Learned estimates of DFT results for materials that may not exist:

With an ML model of a dielectric-dependent hybrid + SOC, we obtain for the interface of barium zirconate with potassium tantalate on a (001) La₀.₅Y₀.₅ScO₃ substrate (remark: this method failed a lab check) a valence band offset (BaZrO₃ relative to KTaO₃) of -0.17 eV.
Calculations on Cs₃Cd₂I₃Cl₄ (space group Immm, no. 71) with ML-hybrid DFT (HSE06) yield an estimated band gap of 2.73 eV.
With ML-DFT (r2SCAN), we obtain for Mg7ZnGa16O32 (space group Cmc21) an electronic dielectric constant of 3.41.
With ML-DFT (r2SCAN), we obtain for the Mo₃La/amorphous silica interface (remark: a learned potential made the glass; this method failed a lab check) an effective work function of 3.24 eV.
With ML-DFT (r2SCAN), we obtain for Sc₂Zn₁₂Ga₃ (space group C2/m, no. 12) a formation enthalpy of -0.19 eV per atom.
Calculations on Si as a dilute alloying solute in iridium (space group Fm-3m, no. 225) with ML-DFT (r2SCAN) yield an enthalpy of solution from the pure element of -0.43 eV.
With ML-DFT (r2SCAN), we obtain for AgMn(BiO₄)₂(10-1) surface (space group C2/m, no. 12) a surface energy of 0.56 J/m^2.
With ML-hybrid DFT (HSE06), we obtain for N on O's site in CaSiO3 (space group P-1) (remark: further charges may be stable) a trap level E_t − E_v (0/+) of 1.31 eV.
With ML-PBEsol + SOC, we obtain for Ca₃Al₄AgGe₃ (space group I4mm, no. 107) a room-temperature resistivity of 35.5 μΩ cm.
Calculations on a chromium aluminum carbide (0001) (P6₃/mmc)/ruthenium diantimonide (010) (Pnnm) Schottky contact with ML-r2SCAN+rVV10 with HSE06 band edges (remark: this method failed a lab check) yield a Schottky barrier height for electrons of -0.11 eV.
With ML-r2SCAN+rVV10, we obtain for KLi₆LaTe₄Se (space group P2₁2₁2₁, no. 19) a bulk modulus K of 29.3 GPa.
Calculations on CaHf₂N₃(101) surface (space group Pnma, no. 62) with ML-DFT (r2SCAN) yield a surface energy of 1.26 J/m^2.